Estimates from a network trained on simulations for real and hypothetical materials (not first-principles results)

Within ML-r²SCAN+rVV10, a (010)-oriented monoclinic Ga$_{3}$SbSeS$_{2}$ surface (No. 8) is found to have an IP of 5.59 eV. a (10$\bar{1}$4)-oriented rhombohedral SrSnB$_{2}$O$_{6}$ surface (No. 148) was studied in ML-r2SCAN meta-GGA, where its IP equals 6.39 eV.